These calculated values have been blurred a little, so none is exact.

The approximate r2SCAN number for the metastable (2+/+) level relative to the valence band maximum of P on Si's site next to P on Si's site in alpha-quartz SiO2 (P3221) is about 3.74 eV.
Property: association energy (positive if bound) for neutral defects; system: In_Zn-Va_Se in zinc(II) selenide; approximate HSE06 value: about 1.44 eV.
Our approximate r2SCAN estimate of the energy of segregation to the interface from within In₀.₅Ga₀.₅P for the hydrogen interstitial at the interface between In₀.₅Al₀.₅P and the In₀.₅Ga₀.₅P(001) substrate (1.55×10¹⁴/cm²) is about 0.04 eV.
Turning to CdS0.9375Te0.0625/Hg0.3125Zn0.6875Se on InP(001), the approximate HSE06 + spin-orbit coupling conduction band offset of Hg₀.₃₁₂₅Zn₀.₆₈₇₅Se with respect to CdS₀.₉₃₇₅Te₀.₀₆₂₅ amounts to about 0.1 eV.
In the case of indium occupying the silicon site at the interface of GaP grown on (001)-oriented silicon (1.69×10¹⁴/cm²), the E(impurity at interface) − E(impurity in bulk Si) from approximate HSE06 is about -0.88 eV.
Method: approximate r2SCAN with hybrid band edges; property: valence band offset (barrier for holes from Ge into Hf₀.₆Sc₀.₄O₁.₈); structure: the interface between a-Hf₀.₆Sc₀.₄O₁.₈ and Ge (remark: a learned potential made the glass; this method failed its lab check); value: 2.79 eV.
Estimated relative energy when substituting for Si in the first Si atomic layer (main interface site = 0) for S in place of Ge or Si at the interface of Ge on Si(110) (1.59×10¹⁴ per cm²) (approximate r2SCAN): 0.2 eV.
Turning to PtSeTe on PtSe2 (remark: this method failed a lab check: barrier for holes), the approximate r2SCAN+rVV10 with HSE06 band edges valence band offset of PtSe₂ with respect to PtSeTe amounts to about -0.8 eV.
For reference, the approximate r2SCAN with HSE06 band edges p-type Schottky barrier for an OsB₂/ZnO (0001) Schottky junction (remark: this method failed its lab check) is 2.92 eV.
Method: approximate r2SCAN; property: site energy w.r.t. the main interface site (substituting for Ge, 1st Si₀.₅Ge₀.₅ atomic layer); structure: antimony replacing germanium or silicon at the interface of Si₀.₅Ge₀.₅ grown on (001)-oriented germanium (1.55×10¹⁴/cm²) (remark: the alloy is an ordered stand-in); value: about 0.0 eV.
Property: E_seg,min; system: Re-doped Ni at 450 K; approximate r2SCAN value: about -0.30 eV.
Modelling the Zn–vacancy pair moving on the Ir sublattice in iridium with approximate r2SCAN, one finds that the migration barrier for 3D percolation is 2.2 eV.
Estimated energy per unit area to separate the interface into unrelaxed slabs for monolayer ZrS2 on Pd(110) (approximate r2SCAN+rVV10): about 1.49 J/m2.
At the approximate HSE06 level, the association energy (positive if bound) for neutral defects for Ti_Hf-Y_Hf in m-hafnium dioxide is 0.0 eV.
For Cᵢ-Nᵢ in 4H-silicon carbide (remark: N_i can rearrange into a lower defect), the approximate r2SCAN association energy (positive if bound) for (Cᵢ–Nᵢ)′ from Cᵢ× + Nᵢ′ is about 2.4 eV.
Within the approximate HSE06 approximation, the metastable (-/2-) level's depth below the conduction band minimum for B on Si's site next to interstitial Li in alpha-quartz SiO2 (P3221) (remark: the host may rearrange around B_Si–Li_i(-2); some electrons of B_Si–Li_i(-2) may be the host's own; B_Si–Li_i(-2) may not be converged) takes the value 0.66 eV.
System: O as an interstitial at the interface of Ge on Si(110) (1.59×10¹⁴ per cm²); functional: approximate r2SCAN; E(impurity at interface) − E(impurity in bulk Ge): about -1.62 eV.
Approximate HSE06 (+/0) level relative to the valence band maximum for F_O-Va_Be in bromellite (beryllia): about 1.0 eV.
